Neural-network predictions for known or invented materials.

RbNb<sub>4</sub>O<sub>5</sub>F (P4/mmm) / ML-r²SCAN / rigidity modulus: 98 GPa
Zr24SbO47 (P1) / ML-r²SCAN / rigidity modulus: 82 GPa
LuThTi5Te2 (P3) / ML-r²SCAN+rVV10 / rigidity modulus: 45.0 GPa
BaMgPd<sub>2</sub>S<sub>6</sub> (Cmcm) / ML-r²SCAN / rigidity modulus: 23.0 GPa
MnPdO<sub>4</sub> (P2<sub>1</sub>2<sub>1</sub>2) / ML-r²SCAN+U / rigidity modulus: 113 GPa
LiMg<sub>2</sub>GaS<sub>4</sub> (I-42m) / ML-r²SCAN+rVV10 / rigidity modulus: 21.5 GPa
AgRh<sub>11</sub> (Immm) / ML-r²SCAN / rigidity modulus: 128 GPa
Bi<sub>2</sub>RuO<sub>2</sub>F<sub>6</sub> (C2) / ML-r²SCAN+rVV10 / rigidity modulus: 33.4 GPa
Cu<sub>2</sub>Pd<sub>2</sub>O<sub>3</sub> (I4<sub>1</sub>/amd) / ML-r²SCAN+U / rigidity modulus: 23.4 GPa
YNi<sub>4</sub>Pd<sub>8</sub> (I4/mmm) / ML-r²SCAN / rigidity modulus: 56 GPa
Ba3RaAu2Se6O2 (Pmmm) / ML-r²SCAN / rigidity modulus: 20.1 GPa
Tl<sub>4</sub>Si (Pmm2) / ML-r²SCAN+rVV10 / rigidity modulus: 8.2 GPa
Ba<sub>3</sub>La<sub>2</sub>TiO<sub>8</sub> (Ama2) / ML-r²SCAN+U / rigidity modulus: 45.7 GPa
BaSbO<sub>3</sub> (Pm-3m) / ML-r²SCAN / rigidity modulus: 81 GPa
Fe2Re4TeWO21 (P-1) / ML-r²SCAN+U / rigidity modulus: 20.1 GPa
HfSc<sub>2</sub>Co<sub>8</sub>Pt (F-43m) / ML-r²SCAN / rigidity modulus: 53 GPa
ErLaPb (P6<sub>3</sub>mc) / ML-r²SCAN / rigidity modulus: 31.1 GPa
Cd2SnSi2As2Te (P-4m2) / ML-r²SCAN / rigidity modulus: 24.9 GPa
Zr9Be6Sn2As4W3 (I-4m2) / ML-r²SCAN / rigidity modulus: 88 GPa
TiIr<sub>2</sub>Cu (P4/mmm) / ML-r²SCAN / rigidity modulus: 115 GPa
Mn<sub>6</sub>C<sub>2</sub>N (P4<sub>2</sub>/m) / ML-r²SCAN / rigidity modulus: 85 GPa
Al<sub>2</sub>La<sub>3</sub> (Cmmm) / ML-r²SCAN+rVV10 / rigidity modulus: 25.4 GPa
Mg<sub>5</sub>SnV<sub>12</sub>O<sub>36</sub> (C2/m) / ML-r²SCAN / rigidity modulus: 42.2 GPa
NdCu15As5Ir2 (#139) / ML-r²SCAN / rigidity modulus: 40.8 GPa